Estimates, from a fitted model

For each compound: ML-estimated formation enthalpy [eV/at.]; ML-estimated highest Raman-active frequency [wavenumbers]; ML-estimated volume per atom [Å³]; ML-estimated thermal conductivity [W/(m K)]
La₇Li₃O₁₂ (No. 2) -3.40 588 14.2 2.21
GeTi (No. 227) -0.66 330 16.4 8.5
HgK₂MoS₄Se -0.84 484 28 0.71
ISbSr₂ -1.53 140 39 1.57
Ce₅Ho₄ -0.05 154 33 8.0
C6F4S2 (P21/c) -0.51 1623 14.1 2.55
TeBr4 (P21/c) -0.40 227 35 0.54
Cl₁₃Ga₆HSe₃ -1.20 972 27 0.92
F₇NiScSr -3.58 599 13.0 1.99
YSCl -2.52 321 26 3.23
Co₅Rh₂Yb₄ -0.33 250 16.2 14.1
H₂O₂Pb -1.02 3634 12.7 2.25
NbAl₀.₄Cu₁.₆ -0.18 381 14.1 19.1
BiBr₂LiS -1.00 346 26 0.62
Cl₁₅Cs₄InLi₂Y₂ -2.30 333 29 0.500
Os₃Si -0.10 344 13.5 14.4
YbRh -0.73 160 18.7 37.7
BiS0.66Se0.34I -0.39 276 31 0.61
Cr₅Se₆ -0.70 260 19.0 2.07
Al₇Cu₂Y₃ (No. 166) -0.52 339 18.5 26.6
CeSb₆Sn₆Te₁₇ -0.32 173 32 0.463
Fe₂GeSe₄ -0.38 303 21 2.11
O₆Pb₃W -1.62 844 16.7 1.05
F₃Ni -1.85 584 11.0 4.45
Co3Al2O6 (Pnnm) -2.28 744 10.0 5.6
tribarium diarsenide (No. 206) -1.22 162 37 0.95
Al2IrO5 -2.42 849 9.6 11.3
Si₃Ta -0.39 414 14.5 25.1
La3Pt11 -0.78 198 18.4 18.4
NdCo₀.₉₅Fe₀.₀₅O₂.₉₈₅ -2.59 664 10.8 4.40
LaTm2AsSO6 -3.02 804 14.8 1.51
Sb₂Y -0.86 175 27 11.0